Crystal  Symmetry  Case  Functional  Remark  Result
Pd3Pt  P63/mmc, #194  (10-10) slab  ML-r²SCAN  -  workfunction 5.2 eV
hexagonal PtSb(10-10)/cubic GaAs(100)  -  -  ML-r²SCAN+rVV10  this method failed a lab check  interfacial work of separation 1.2 J/m2
CsTcO2F4  Cm, #8  F(i) migration, ion charge: -1, path: the easiest  ML-r²SCAN+rVV10 on a learned potential's paths  -  migration energy barrier 0.5 eV
barium hexafluoroplatinate (BaPtF6)  R-3, #148  -  ML-r²SCAN  -  effective mass of a hole (m*h) 8 m_e